- InxGa1−xAs (x = 0.5)/Hg0.375Mg0.625S0.9375Se0.0625, pseudomorphic on MgSe0.9375Te0.0625(001): ML-HSE06 + SOC (remark: this method failed a lab check) valence band offset ΔE_v (positive if lower in Hg0.375Mg0.625S0.9375Se0.0625) 1.33 eV